Approximate values from a learned model.

Compound  Method  Remark  φBn [eV]
tetragonal V5Si3(110) on wurtz-stannite Cu2CdSiSe4(110)  ML-r2SCAN+rVV10 with HSE06 band edges  this method failed a lab check  0.48
P63/mcm Zr5Al3C(10-10) on R3m InGaZnO4(11-20)  ML-r2SCAN+rVV10 with HSE06 band edges  this method failed a lab check  -0.23
P42/n Nb3Si(100) on P-3m1 Nd2O2Se(01-11)  ML-r2SCAN+rVV10 with HSE06 band edges  this method failed a lab check; 4f levels left out  0.77
trigonal Ta2C(01-11) on chalcopyrite-type CuPN2(110)  ML-r2SCAN+rVV10 with HSE06 band edges  this method failed a lab check  1.90
cubic ScAl3(100) on cubic Rb2Te(110)  ML-r2SCAN+rVV10 with HSE06 band edges  this method failed a lab check  0.47
hexagonal V2AlC(0001) on monoclinic Cu2GeS3(010)  ML-r2SCAN+rVV10 with HSE06 band edges  this method failed a lab check  0.20
hexagonal Cr2AlC(10-10) on wurtz-stannite Cu2CdSiS4(010)  ML-r2SCAN+rVV10 with HSE06 band edges  this method failed a lab check  0.96
cubic LaH2(111) on spinel ZnRh2O4(100)  ML-r2SCAN+rVV10 with HSE06 band edges  this method failed a lab check  1.41
P63/mmc Tm(10-10) on Pnnm RuAs2(010)  ML-r2SCAN+rVV10 with HSE06 band edges  this method failed a lab check; 4f levels left out  0.04
MAX-phase Ti2AlN(0001) on orthorhombic TiP2S6(100)  ML-r2SCAN+rVV10 with HSE06 band edges  this method failed a lab check  0.82
monoclinic CoGe(001) on rhombohedral InGaZnO4(11-20)  ML-r2SCAN+rVV10 with HSE06 band edges  this method failed a lab check  0.25
Fm-3m Ni(100) on R3c LiTaO3(11-20)  ML-r2SCAN+rVV10 with HSE06 band edges  this method failed a lab check  1.34
cubic PtAl(100) on wurtzite-stannite Cu2MgSiSe4(110)  ML-r2SCAN+rVV10 with HSE06 band edges  this method failed a lab check  1.17
fcc Ag(110) on monoclinic SrNb2O6(101)  ML-r2SCAN+rVV10 with HSE06 band edges  this method failed a lab check  0.37
cubic Pd3Sn(100) on rhombohedral CuGaO2(01-12)  ML-r2SCAN+rVV10 with HSE06 band edges  this method failed a lab check  1.07
P63/mmc Zr2InN(0001) on Aea2 Si2CN4(100)  ML-r2SCAN+rVV10 with HSE06 band edges  this method failed a lab check  2.61
TaN(10-11) [P-62m] on orthorhombic MgSiN2(010)  ML-r2SCAN+rVV10 with HSE06 band edges  this method failed a lab check  2.76
cubic Fe4N(100) on rock-salt KH(100)  ML-r2SCAN+rVV10 with HSE06 band edges  this method failed a lab check  0.60
cubic CoSi2(110) on monoclinic BaTi2O5(001)  ML-r2SCAN+rVV10 with HSE06 band edges  this method failed a lab check  1.34
Cmcm TaB(010) on Ia-3 La2O3(110)  ML-r2SCAN+rVV10 with HSE06 band edges  this method failed a lab check  0.86
bcc Mo(100) on tetragonal Zn3P2(101)  ML-r2SCAN+rVV10 with HSE06 band edges  this method failed a lab check  0.72
I41/amd Sn(100) on Pm-3m BaSnO3(100)  ML-r2SCAN+rVV10 with HSE06 band edges  this method failed a lab check  -0.31
cubic ScPd3(110) on tetragonal Cu2HgSiTe4(001)  ML-r2SCAN+rVV10 with HSE06 band edges  this method failed a lab check  0.35
TaN(10-10) [P-6m2] on monoclinic TaON(111)  ML-r2SCAN+rVV10 with HSE06 band edges  this method failed a lab check  0.89